{"formula": "Sr₅Ta₄O₁₅(001) surface", "sg": "I4̄2m", "case": "from the bulk band edges", "xc": "ML-HSE06 hybrid DFT", "VBM depth below vacuum [eV]": 5.89}
{"formula": "C₉H₁₃ClN₂O₅(1̄11) surface", "sg": "P1̄", "case": "from the bulk band edges", "xc": "ML-r2SCAN meta-GGA", "VBM depth below vacuum [eV]": 6.17}
{"formula": "Zn₃TeS₂(010) surface", "sg": "Fdd2", "case": "from the bulk band edges", "xc": "ML-r²SCAN+rVV10", "VBM depth below vacuum [eV]": 5.83}
{"formula": "Na₂GeO₃ (sodium germanate)", "sg": "P2₁2₁2₁", "case": "(001) slab, from the bulk band edges", "xc": "ML-HSE06 hybrid DFT", "VBM depth below vacuum [eV]": 6.27}
{"formula": "CuScOS", "sg": "P2221", "case": "(021) surface, from the bulk band edges", "xc": "ML-r2SCAN meta-GGA", "VBM depth below vacuum [eV]": 4.91}
{"formula": "LaAcO₂S(101̄3) surface", "sg": "P3m1", "case": "from the bulk band edges", "xc": "ML-HSE06 hybrid DFT", "VBM depth below vacuum [eV]": 5.59}
{"formula": "SrSiO3", "sg": "R-3", "case": "(10-11) surface, from the bulk band edges", "xc": "ML-r2SCAN meta-GGA", "VBM depth below vacuum [eV]": 5.71}
{"formula": "BaYAgSe₃(110) surface", "sg": "P2₁/m", "case": "from the bulk band edges", "xc": "ML-r²SCAN+rVV10", "VBM depth below vacuum [eV]": 4.21}
{"formula": "MnAl₂O₄ (manganese aluminate)", "sg": "I4̄2m", "case": "(001) slab, from the bulk band edges", "xc": "ML-HSE06 hybrid DFT", "VBM depth below vacuum [eV]": 7.51}
{"formula": "SrZrAs₂CN(001) surface", "sg": "C2", "case": "from the bulk band edges", "xc": "ML-r2SCAN meta-GGA", "VBM depth below vacuum [eV]": 3.50}
{"formula": "ScTa₃O₆(010) surface", "sg": "P1̄", "case": "from the bulk band edges", "xc": "ML-HSE06 hybrid DFT", "VBM depth below vacuum [eV]": 3.98}
{"formula": "ScWN₃(100) surface", "sg": "P2₁/m", "case": "from the bulk band edges", "xc": "ML-HSE06 hybrid DFT", "VBM depth below vacuum [eV]": 5.84}
{"formula": "Tl₂WO₄ (thallium tungstate)", "sg": "P2₁/m", "case": "(102) slab, from the bulk band edges", "xc": "ML-r2SCAN meta-GGA", "VBM depth below vacuum [eV]": 5.86}
{"formula": "Gd2Ti2O7", "sg": "Cmc21", "case": "(010) surface, from the bulk band edges", "xc": "ML-HSE06 hybrid DFT", "VBM depth below vacuum [eV]": 7.72}
{"formula": "SrGaAlTe4", "sg": "P4/nbm", "case": "(110) surface, from the bulk band edges", "xc": "ML-r²SCAN+rVV10", "VBM depth below vacuum [eV]": 4.18}
{"formula": "Sr2HgTe3", "sg": "Cc", "case": "(010) surface, from the bulk band edges", "xc": "ML-r²SCAN+rVV10", "VBM depth below vacuum [eV]": 4.92}
{"formula": "NaTi₂Mo₂O₁₀H₃(001) surface", "sg": "C2/m", "case": "from the bulk band edges", "xc": "ML-r²SCAN+U", "VBM depth below vacuum [eV]": 4.62}
{"formula": "KHF₂ (potassium bifluoride)", "sg": "R3̄m", "case": "(0001) slab, from the bulk band edges", "xc": "ML-HSE06 hybrid DFT", "VBM depth below vacuum [eV]": 8.86}
{"formula": "CuZn₂GaTe₄(001) surface", "sg": "I4̄2m", "case": "from the bulk band edges", "xc": "ML-r²SCAN+rVV10", "VBM depth below vacuum [eV]": 4.74}
{"formula": "Sc2WO6", "sg": "P-31m", "case": "(11-20) surface, from the bulk band edges", "xc": "ML-HSE06 hybrid DFT", "VBM depth below vacuum [eV]": 8.19}
{"formula": "GeSeTe₃(101̄1) surface", "sg": "R3̄", "case": "from the bulk band edges", "xc": "ML-HSE06 hybrid DFT", "VBM depth below vacuum [eV]": 5.26}
{"formula": "SiGePd₂O₆(101) surface", "sg": "P4₃2₁2", "case": "from the bulk band edges", "xc": "ML-HSE06 hybrid DFT", "VBM depth below vacuum [eV]": 7.06}
{"formula": "Sr2YCoO5", "sg": "C2/m", "case": "(20-1) surface, from the bulk band edges", "xc": "ML-r²SCAN+U", "VBM depth below vacuum [eV]": 4.41}
{"formula": "Mg2RuH6", "sg": "Fm-3m", "case": "(211) surface, from the bulk band edges", "xc": "ML-HSE06 hybrid DFT", "VBM depth below vacuum [eV]": 7.06}
{"formula": "Sr₃Fe₃N₅(100) surface", "sg": "P1̄", "case": "from the bulk band edges", "xc": "ML-r2SCAN meta-GGA", "VBM depth below vacuum [eV]": 2.43}
{"formula": "Dy4MgS7", "sg": "C2/m", "case": "(100) surface, from the bulk band edges", "xc": "ML-HSE06 hybrid DFT", "remark": "4f levels left out", "VBM depth below vacuum [eV]": 6.06}
{"formula": "Rb2TlRhF6", "sg": "Fm-3m", "case": "(210) surface, from the bulk band edges", "xc": "ML-HSE06 hybrid DFT", "VBM depth below vacuum [eV]": 5.78}
{"formula": "Mg₂SeO(112) surface", "sg": "P4̄m2", "case": "from the bulk band edges", "xc": "ML-HSE06 hybrid DFT", "VBM depth below vacuum [eV]": 6.21}
{"formula": "Cs₂Te₂(101̄2) surface", "sg": "P6₃/mmc", "case": "from the bulk band edges", "xc": "ML-HSE06 hybrid DFT", "VBM depth below vacuum [eV]": 3.70}
{"formula": "BaLa₂PdO₅(201) surface", "sg": "P4/mbm", "case": "from the bulk band edges", "xc": "ML-HSE06 hybrid DFT", "VBM depth below vacuum [eV]": 5.07}
{"formula": "SrMg₂₄Zn₄Ni₃O₃₂(101) surface", "sg": "I4/mmm", "case": "from the bulk band edges", "xc": "ML-r²SCAN+U", "VBM depth below vacuum [eV]": 4.65}
{"formula": "YScIrO₆(101̄0) surface", "sg": "P3̄1c", "case": "from the bulk band edges", "xc": "ML-HSE06 hybrid DFT", "VBM depth below vacuum [eV]": 6.34}